Compound, Method, CPD [eV]
Fd-3m SrPd2(111) on P6/mmm YGa2(10-11), ML-r2SCAN+rVV10, -1.16